Properties predicted by machine learning for materials that may not exist (not first-principles results):

| compound | theory | remark | Ec − EF at the interface [eV] |
|---|---|---|---|
| 1L-MoSi2N4 contacted by Pt(110) | ML-r2SCAN+rVV10 with HSE06 band edges | this method failed a lab check | 0.45 |
| 1L-Bi2Se3 contacted by Sn(101) | ML-r2SCAN+rVV10 with HSE06 band edges | this method failed a lab check | -0.78 |
| 1L-WSi2N4 contacted by RuO2(110) | ML-r2SCAN+rVV10 with HSE06 band edges | this method failed a lab check | 2.06 |
| 1L-BiOCl contacted by ZrTe2 | ML-r2SCAN+rVV10 with HSE06 band edges | this method failed a lab check | 0.32 |
| 1L-SnSe2 contacted by TiSe2 | ML-r2SCAN+rVV10 with HSE06 band edges | this method failed a lab check | 0.40 |
| monolayer h-BN on Ti3C2Cl2 | ML-r2SCAN+rVV10 with HSE06 band edges | this method failed a lab check | 3.57 |
| 1L-α-In2Se3 (tetrahedral In down) contacted by As(01-12) | ML-r2SCAN+rVV10 with HSE06 band edges | this method failed a lab check | 0.53 |
| 1L-phosphorene contacted by CoSi2(111) | ML-r2SCAN+rVV10 with HSE06 band edges | this method failed a lab check | 0.56 |
| monolayer HfS2 on Ta2Se | ML-r2SCAN+rVV10 with HSE06 band edges | this method failed a lab check | 0.23 |
| 1L-MoS2 contacted by In(001) | ML-r2SCAN+rVV10 with HSE06 band edges | this method failed a lab check | 0.34 |
| 1L-BiOI contacted by TiS2 | ML-r2SCAN+rVV10 with HSE06 band edges | this method failed a lab check | 1.06 |
| 1L-WSSe (S side down) contacted by Au(100) | ML-r2SCAN+rVV10 with HSE06 band edges | this method failed a lab check | 0.66 |
| 1L-ZrNCl contacted by VN(100) | ML-r2SCAN+rVV10 with HSE06 band edges | this method failed a lab check | 0.09 |
| 1L-α-In2Se3 (tetrahedral In down) contacted by IrTe2 | ML-r2SCAN+rVV10 with HSE06 band edges | this method failed a lab check | 0.96 |
| monolayer PtTe2 on CoSi2(110) | ML-r2SCAN+rVV10 with HSE06 band edges | this method failed a lab check | 0.89 |
| 1L-BiOI contacted by Rh(100) | ML-r2SCAN+rVV10 with HSE06 band edges | this method failed a lab check | -0.39 |
| 1L-WSi2N4 contacted by Nb2CS2 | ML-r2SCAN+rVV10 with HSE06 band edges | this method failed a lab check | 2.37 |
| 1L-antimonene contacted by Nb(100) | ML-r2SCAN+rVV10 with HSE06 band edges | this method failed a lab check | 1.17 |
| 1L-HfSe2 contacted by VTe2 | ML-r2SCAN+rVV10 with HSE06 band edges | this method failed a lab check | 0.27 |
| 1L-WSi2N4 contacted by Ag(110) | ML-r2SCAN+rVV10 with HSE06 band edges | this method failed a lab check | 0.50 |
| 1L-WSSe (Se side down) contacted by TiS2 | ML-r2SCAN+rVV10 with HSE06 band edges | this method failed a lab check | 2.02 |
| 1L-GeSe contacted by Y(0001) | ML-r2SCAN+rVV10 with HSE06 band edges | this method failed a lab check | 1.00 |
| monolayer MoSe2 on Pb(111) | ML-r2SCAN+rVV10 with HSE06 band edges | this method failed a lab check | 0.48 |
| 1L-phosphorene contacted by PtTe2 | ML-r2SCAN+rVV10 with HSE06 band edges | this method failed a lab check | 0.53 |
| 1L-MoSSe (S side down) contacted by Ca2N | ML-r2SCAN+rVV10 with HSE06 band edges | this method failed a lab check | 0.42 |
| 1L-SnO contacted by 1T-TaS2 | ML-r2SCAN+rVV10 with HSE06 band edges | this method failed a lab check | 2.81 |
| 1L-GaSe contacted by RhTe2 | ML-r2SCAN+rVV10 with HSE06 band edges | this method failed a lab check | 1.46 |
| 1L-GaTe contacted by AuIn2(111) | ML-r2SCAN+rVV10 with HSE06 band edges | this method failed a lab check | 0.59 |
| monolayer PtTe2 on VTe2 | ML-r2SCAN+rVV10 with HSE06 band edges | this method failed a lab check | 0.75 |
| 1L-PdSe2 contacted by ZrC(100) | ML-r2SCAN+rVV10 with HSE06 band edges | this method failed a lab check | 0.86 |
| 1L-MoSSe (Se side down) contacted by ZrSiTe | ML-r2SCAN+rVV10 with HSE06 band edges | this method failed a lab check | 1.32 |
| 1L-BiOI contacted by WSi2(110) | ML-r2SCAN+rVV10 with HSE06 band edges | this method failed a lab check | -0.58 |